## orthorhombic Bi2 Se1 Te2 [Pnma]
ML-rev-vdW-DF2 results
mean atomic volume: 33.2 A^3/atom